Formula, Symmetry, Case, Method, Result
monoclinic lutetium palladium molybdenum nitride Lu5Pd4Mo10N20, "C2/m, #12", -, ML-DFT-r2SCAN, estimated band gap 0.0 eV
Mn3Fe2Ge3O12 garnet, -, "(100)-oriented surface, from the bulk band edges", ML-DFT-HSE06, ionization potential (IP) 7.2 eV
cubic beryllium iron sulfide Be15FeS16, "I-43m, #217", -, ML-DFT-r2SCAN, me* 5 mₑ
hexagonal Hf7Zr6In3Pd6 intermetallic, "P6/mmm, #191", -, ML-DFT-r2SCAN, electron-phonon resistivity at 300 K 94 μΩ-cm